{"formula": "monoclinic CrCu2O6", "sg": "C2/c, #15", "case": "300 K", "xc": "ML-r2SCAN+U", "isotopically pure lattice thermal conductivity [W/(m K)]": 3.3}
{"formula": "a-As30Sb63S7 (at.%)", "xc": "an ML model of a learned potential", "density [g/cm³]": 5.69}
{"formula": "triclinic MgSi3P2", "sg": "P1, #1", "xc": "ML-r²SCAN", "static dielectric constant": 12.6}
{"formula": "tetragonal Y2Hf3Te2", "sg": "I4/mmm, #139", "xc": "ML-r²SCAN", "shear modulus [GPa]": 38.5}
{"formula": "Pd (110)–ML Bi2Te3 interface", "xc": "ML-r2SCAN+rVV10", "unrelaxed work of separation [J/m²]": 2.61}
{"formula": "a-Si0.75Ta0.21Y0.04O1.59N0.33", "xc": "ML-r²SCAN", "remark": "a learned potential made the glass", "estimated gap with tail states [eV]": 2.80}
{"formula": "orthorhombic La2PdAg", "sg": "Amm2, #38", "case": "(110) facet", "xc": "ML-RPBE", "adsorption energy of H by RPBE [eV]": -0.53}
{"formula": "monolayer GaTe on Ru(10-10)", "xc": "ML-r2SCAN+rVV10 with HSE06 band edges", "remark": "this method failed a lab check", "electron barrier [eV]": 0.83}
{"formula": "orthorhombic RbCuS", "sg": "Pnma, #62", "case": "Cu vacancy (V_Cu), under the most favorable growth conditions for the defect", "xc": "ML-r2SCAN+rVV10 with HSE06 band edges", "remark": "further charges may be stable", "formation energy with Fermi level in mid gap [eV]": 0.91}
{"formula": "AuPd7", "sg": "Fm-3m", "xc": "ML-r²SCAN", "shear modulus [GPa]": 50}
{"formula": "KMgF3 (100) with a monoclinic MoO2 (10-1) overlayer", "xc": "ML-r2SCAN+rVV10", "remark": "this method failed a lab check", "work of separation [J/m²]": 0.62}
{"formula": "Au2CaSn", "sg": "P4/mmm", "xc": "ML-r²SCAN", "formation energy [eV per atom]": -0.57}